Crystal, Space group, Theory, Result
bismuth orthoniobate, Cmcm, ML-r2SCAN, hole mass 1.34 m_e
BaY₇Mg₈, C222₁, ML-r2SCAN+rVV10, shear modulus 21.5 GPa